The numbers that follow are not calculations or measurements: all are machine-learned estimates of what the specified method would give. Some random noise has been added.

Density functional theory with estimated r2SCAN puts the segregation energy (minimum dopant energy over interface sites minus its energy within the semiconductor) for the As-on-Si substitution at the interface of amorphous Ca0.8Ge0.2O1.2 on SiGe(001) (remark: an idealized interface; a learned potential made the glass) at -0.29 eV.
Here the relaxed work of adhesion for SnO2(101) (rutile structure) covered first with 13.5 atoms/nm² of Cl and then with Ag(001) (remark: this method failed a lab check: a work of adhesion's change between two substrates) is given by estimated r2SCAN+rVV10 as 0.79 J/m².
Our estimated HSE06 estimate of the pair stabilization energy (energy saved by combining two neutral defects into a neutral complex) for one Cd atom in place of a host Si atom adjacent to interstitial Zn in silicon is 2.0 eV.
As for the defect in Ge made by adding interstitial C to a single Sn2V defect, the interstitial detachment energy (cost of moving the added interstitial far from the cluster, all species neutral) with estimated HSE06 comes out at about 4.4 eV.
Method: estimated HSE06; property: binding energy (drop in energy from two distant neutral defects to one neutral pair); structure: the 1NN complex of Al on the Si sublattice with Na on the Si sublattice in SiGe (F-43m); value: about 0.63 eV.
For Ga at a site normally held by Si at an interface site in the Bi (arsenic type)/Si(001) stack (remark: an idealized interface), the segregation energy (final minus initial energy as the dopant leaves the semiconductor interior for the best interface site) expected from estimated r2SCAN is -0.9 eV.
System: Co on the Ge sublattice directly beside Cr on the Ge sublattice in SiGe, ordered as zinc blende (the real alloy is random); functional: estimated HSE06; neutral-pair binding energy: 0.3 eV.
Within estimated r2SCAN, the work of separation after relaxation for Pt(001) deposited over 9.2 atoms/nm² of Al on delafossite-type PtCoO2(11-20) (remark: not checked against measurements) comes to about 3.3 J/m².
With exchange and correlation described by estimated HSE06, the pair stabilization energy (energy saved by combining two neutral defects into a neutral complex) for the nearest-neighbour pair of the Al-on-Si substitution and one Ca atom in place of a host Ge atom in SiGe, ordered as zinc blende (the real alloy is random) is about 1.0 eV.
According to estimated HSE06, the pairwise binding energy for Ta substituting for Ge as a nearest neighbour of an interstitial Li atom in SiGe, ordered as zinc blende (the real alloy is random) (remark: all defects neutral) equals 1.0 eV.
